formula; symmetry; functional; phonon-limited resistivity at 300 K [μΩ cm]
La3AlZn2BC; R-3m, #166; ML-DFT (PBEsol); 115
Ca3PdZn2; P-3m1; ML-PBEsol + SOC; 18.8